Learned estimates of DFT results for materials that may not exist (not calculations):

compound	symmetry	method	interband ε2 (1.5 eV)
Ti3Au2	I4/mmm	ML-r²SCAN	26.2
PdCoMnZn	Pm	ML-r²SCAN	24.4